Values estimated by a neural network for materials that may not exist (not calculations).

[ML-DFT-HSE06] Nb3O7Cl (#8): estimated band gap = 3.39 eV
[ML-DFT-r2SCAN] Mg28Ga14Ge21IrOs (#139): formation energy = -0.16 eV per atom
[ML-DFT-r2SCAN] Ti7As4 (#63): plasma frequency = 1.98 eV
[ML-DFT-r2SCAN] W3Nb2 (#139): plasma frequency = 7.20 eV
[ML-r2SCAN+rVV10 with HSE06 band edges] cubic MgSe (100)/cubic BAs (111)B heterojunction: valence offset (film less substrate) = -1.82 eV
[ML-DFT-r2SCAN] Ta5GaGe2 (#140): bulk modulus = 209 GPa
[ML-DFT-r2SCAN] S2Pd2InRhSn2 (#115), neutral vacancy on the palladium sublattice, Pd-rich: formation energy = 0.77 eV
[ML-DFT-r2SCAN] Ca3Zr2Ti(BO3)6 (P-1): electronic permittivity by r2SCAN = 3.49
[ML-r2SCAN with HSE06's shift] melt-quenched amorphous Ta30Se70 (remark: a learned potential made the glass; this method failed a lab check): estimated Tauc gap = 1.93 eV
[ML-r2SCAN+rVV10] 1L-HfSe2 on an Ir (100) electrode: unrelaxed work of separation = 1.54 J/m²
[ML-DFT-HSE06] melt-quenched amorphous 63GeO2–37TiO2 (mol%) (remark: a learned potential made the glass): estimated gap with tail states = 4.52 eV
[ML-PBEsol+U] Fr3La2F12 (#139): static dielectric constant = 11.6
[an ML model of the study of adsorption in HSE06+D4 (starting from r2SCAN's structures)] LiBa2Ge3 (#58), (010) face: adsorption energy of CH3 by HSE06+D4 = 0.54 eV
[ML-DFT-r2SCAN] Ta6Ir2Pt5Sn7 (#1), (30-2) face: surface energy = 1.94 J/m²
[ML-r2SCAN+rVV10] melt-quenched amorphous Ge15Te37S48 (remark: a learned potential made the glass): formation energy = -0.07 eV/atom
[ML-DFT-r2SCAN] La6Zr6Te7Se14 (P1), La and Zr on each other's sites, charge: 0: energy to exchange two nearby atoms = 1.35 eV
[an ML model of a dielectric-dependent hybrid with spin–orbit coupling] junction between KxAg1−xTaO3 (x = 0.5) and BaTixGe1−xO3 (x = 0.25), strained to BaSnO3 (001) (remark: this method failed a lab check): electron barrier from the first layer into the second = -0.72 eV
[ML-DFT-HSE06] ThMo6Se8 (#148), (0001) face, from the bulk band edges: ionization potential = 5.05 eV
[ML-r2SCAN+rVV10 with HSE06 band edges] 1L-PdS2 on a Mo (110) electrode (remark: this method failed a lab check): electron barrier = 1.07 eV
[an ML model of a dielectric-dependent hybrid with spin–orbit coupling] junction between SrTiO3 and NaNbxSb1−xO3 (x = 0.75), strained to BaHf0.25Ti0.75O3 (001) (remark: this method failed a lab check): hole barrier from the first layer into the second = 0.35 eV
[ML-DFT-r2SCAN] melt-quenched amorphous Zr60P26Si14 (remark: a learned potential made the glass; the modulus is about 15% above a fully relaxed glass's): Young's modulus = 138 GPa
[ML-DFT-r2SCAN] Zn2In9FeAgPd12 (#166): shear modulus = 27.9 GPa
[ML-r2SCAN+rVV10] Nb3V (#225), (110) face: work function = 4.57 eV
[ML-DFT-r2SCAN] SiTi4N6 (#12): shear modulus = 161 GPa